Please note that all values here are machine-learned estimates of the indicated method's results, not actual calculations or measurements. Some random noise has been added.

Applied to the Ni3Sn4/Si(001) heterointerface hosting one Al atom in an interstitial position (remark: an idealized interface), ML-estimated r2SCAN gives the interface segregation energy as -2.0 eV.
The dopant segregation energy obtained with ML-estimated r2SCAN for the Pd_i defect where ZrC (rock salt) meets SiGe(001) (remark: an idealized interface) is about -2.05 eV.
For the interfacial dopant segregation energy of Mg on the Si sublattice at an interface site in the Cr/Si(001) stack (remark: an idealized interface), ML-estimated r2SCAN yields about -2.9 eV.
Next is the Co_i defect at the buried interface of Mg2La-covered Si(111) (remark: an idealized interface), where ML-estimated r2SCAN puts the best-site segregation energy at about -1.90 eV.
The ML-estimated r2SCAN functional places the segregation energy per atom (most stable interface position minus a position inside the semiconductor) for Ti at an interstitial site at the SiGe(001) face beneath a layer of NbSi2 (remark: an idealized interface) at about -2.72 eV.
The ML-estimated r2SCAN prediction for the dopant segregation energy of the amorphous SiO1.22N0.52/SiGe(001) heterointerface hosting a single Mo interstitial (remark: an idealized interface; a learned potential made the glass) is -0.9 eV.
